fcc palladium, dilute Pt impurity by ML-r2SCAN → enthalpy of dissolution of the solute from its elemental form -0.10 eV
SrLu2Si2O8 (space group P21/c) by ML-r2SCAN → hole effective mass mh* 10.5 m0
Sn₂In₅Ge₅ (space group C2/m), (001)-oriented surface by ML-r2SCAN+rVV10 → E_surf 0.62 J/m^2
Pt₅LaSi₂ (space group Immm) by ML-r2SCAN → bulk modulus B0 183 GPa
Tb₂Cs₃I₉ (space group R3̄c), (011̄8)-oriented surface by ML-r2SCAN+rVV10 → E_surf 0.17 J/m^2
ordered Ba₀.₇₅Sr₀.₂₅O (space group Cmmm), Pt(Ba) by ML-HSE06 (remark: further charges may be stable) → (0/+1) donor level above the valence band 1.04 eV
rock-salt KI(100)/palmierite-type Ba₃V₂O₈(011̄2) stack, coincidence cell 2 by ML-r2SCAN+rVV10 with HSE06 band edges → valence band step from Ba₃V₂O₈ to KI 1.31 eV
RbBrCl₂ (space group R3̄m) by ML-r2SCAN+rVV10 → hole effective mass mh* 2.42 m0
Ge(100) with a PdH overlayer by ML-r2SCAN with HSE06 band edges (remark: this method failed a lab check) → ΦBn 0.59 eV
rhombohedral samarium oxide fluoride, Y(Sm), Δμ at the growth limit of lowest defect ΔHf by ML-r2SCAN with HSE06 band edges (remark: further charges may be stable) → formation energy with the Fermi level at midgap 0.09 eV
glassy Fe₄₁Ca₄₃Zr₁₆ by ML-r2SCAN (remark: a learned potential made the glass; the modulus is about 15% above a fully relaxed glass's) → tensile modulus 33.3 GPa
Ti₆Sc₆ON₁₀ (space group C2/m) by ML-r2SCAN → formation energy from the elements -2.10 eV atom⁻¹
C2221 BaNb2O6(001) on P-4m2 AlInAs2(100) [zincblende (110)] by ML-r2SCAN+rVV10 with HSE06 band edges → valence band step from AlInAs₂ to BaNb₂O₆ -3.58 eV
Pt2TiSi (space group Cmcm), (112) surface by ML-RPBE → RPBE adsorption energy of OH -1.09 eV
β-In0.25Ga1.75O3/β-Al1.25Ga0.75O3 on β-Al0.75In0.25GaO3(001) by an ML model of a dielectric-dependent hybrid + SOC (remark: this method failed a lab check) → valence band step from β-Al₁.₂₅Ga₀.₇₅O₃ to β-In₀.₂₅Ga₁.₇₅O₃ 0.20 eV
Na₂MnPO₄F (space group P2₁/c) by ML-r2SCAN+U+rVV10 → bulk modulus B0 75 GPa
amorphous SiO2/HfO2 with an oxide layer of 50% Ca and 50% Dy by ML-r2SCAN (remark: a learned potential made the glass; this method failed a lab check; the HfO2 is largely crystalline) → threshold voltage shift -0.663 V
Be₂AgRb₃F₈ (space group P3̄m1) by ML-r2SCAN → hole effective mass mh* 33 m0
AlGaN (6.25% Al)–In₀.₁₈₇₅Al₀.₀₆₂₅Ga₀.₇₅N heterointerface, (101̄0) orientation, at the in-plane lattice constant of In₀.₃₇₅Al₀.₆₂₅N by ML-HSE06 + SOC (remark: this method failed a lab check) → conduction band step from Al₀.₀₆₂₅Ga₀.₉₃₇₅N to In₀.₁₈₇₅Al₀.₀₆₂₅Ga₀.₇₅N -0.37 eV
Y₃Rb₃Se₄S₂ (space group Cmcm) by ML-r2SCAN → bulk modulus B0 39.5 GPa
cubic BaTe(100)/rhombohedral Sb₂TeSe₂(0001) stack by ML-r2SCAN+rVV10 with HSE06 band edges → valence band step from Sb₂TeSe₂ to BaTe 0.28 eV
LiSrAlO3 (space group P21/c) by ML-r2SCAN → static dielectric constant 10.2
ordered SiTe₀.₅S₁.₅ (space group Cm), Va(S) by ML-r2SCAN+rVV10 with HSE06 band edges (remark: further charges may be stable) → (−1/0) acceptor level above the valence band 2.62 eV
CsRbMn4Cd4S16 (space group P4/m) by ML-r2SCAN → plasma energy 0.90 eV